Crystal; Symmetry; Case; Method; Remark; Result
NbVPd2; P4/mmm, tetragonal; -; ML-r2SCAN meta-GGA; -; ρ(300 K) 20 μΩ-cm
a-Si0.81Sc0.1Al0.09O1.25N0.44; -; -; ML-HSE06 hybrid DFT; a learned potential made the glass; predicted E_g (with band tails) 4.5 eV
Ba2PbO4; Cmc21, orthorhombic; -; ML-r2SCAN meta-GGA; without LO-TO splitting; maximum zone-center phonon frequency (no LO-TO splitting) 560 cm^-1
Ca2SiTe4; Pnma, orthorhombic; neutral vacancy on the Te sublattice (V_Te), Te-rich conditions; ML-r2SCAN meta-GGA; -; formation energy 2.3 eV
W(110) bonded to orthorhombic perovskite-structured LaInO3(100); -; -; ML-r²SCAN+rVV10 with HSE06 band edges; -; n-type SBH 0.8 eV
Bi3InO6; R-3; Fe on In's site; ML-HSE06 hybrid DFT; further charges may be stable; (0/1+) level relative to the valence band maximum 0.4 eV
Ba(LuF4)F; P21/m, monoclinic; -; ML-r2SCAN meta-GGA; -; E_f -3.9 eV per atom
Sr2Si3O8; Cmmm; -; ML-HSE06 hybrid DFT; without LO-TO splitting; maximum zone-center phonon frequency (no LO-TO splitting) 1055 cm^-1
CaAg6Al4; P-6m2, hexagonal; -; ML-r2SCAN meta-GGA; -; intraband plasma frequency 5.7 eV
Cr3Fe4CoNiO12; P3, trigonal; -; ML-r²SCAN+U; -; effective mass (holes) 9 m_e
AlWO4(20-1)/tetragonal GeO2(101), fit 2; -; -; ML-r²SCAN+rVV10; this method failed a lab check; work per unit area to separate the interface into two free surfaces 1.3 J/m^2
Sn(100)–1L MoSi2N4 interface; -; -; ML-r²SCAN+rVV10 with HSE06 band edges; this method failed a lab check; n-type SBH 0.4 eV